## BaHo2Te4 (Pnma)
ML-GW (G₀W₀@HSE06) results
remark: 4f levels left out
predicted energy band gap: 1.9 eV

## La$_{3}$TaNb$_{2}$O$_{12}$ (#217)
ML-DD-RSH-CAM with spin-orbit coupling results
predicted energy band gap: 6.5 eV

## Cu7CaMo3O16(SO4) (Pm)
ML-HSE06 results
predicted energy band gap: 3.2 eV

## Ba$_{3}$Pt$_{2}$IrSe$_{9}$ (#166)
ML-HSE06 results
predicted energy band gap: 0.0 eV

## ordered NaInI$_{1.75}$Br$_{0.25}$ (#8)
ML-HSE06 results
predicted energy band gap: 2.4 eV

## CrAs (P-6m2)
ML-HSE06 results
predicted energy band gap: 0.0 eV

## LaTeS (#62)
ML-HSE06 results
predicted energy band gap: 0.0 eV

## K$_{2}$Rb$_{3}$Ba$_{2}$V$_{3}$P$_{5}$O$_{25}$ (#19)
ML-HSE06 results
predicted energy band gap: 3.0 eV

## N₄Sc₃Tl (P6₂)
ML-HSE06 results
predicted energy band gap: 1.8 eV

## SrAl2Sb2 (P2/m)
ML-HSE06 results
predicted energy band gap: 0.7 eV

## GdZr7O15F (P1)
ML-DD-r2SCANH with spin-orbit coupling results
predicted energy band gap: 6.3 eV

## CaMg$_{3}$Se$_{4}$ (#164)
ML-HSE06 results
predicted energy band gap: 3.1 eV

## ZrNb$_{3}$Ga$_{2}$Co$_{2}$Mo (#10)
ML-HSE06 results
predicted energy band gap: 0.0 eV

## PbTe$_{3}$ (#11)
ML-HSE06 results
predicted energy band gap: 0.0 eV

## ordered MgTe$_{0.375}$Se$_{0.25}$S$_{0.375}$ (#162)
ML-HSE06 results
predicted energy band gap: 1.7 eV

## Rb$_{4}$ScGaPt$_{2}$I$_{12}$ (#12)
ML-HSE06 results
predicted energy band gap: 1.7 eV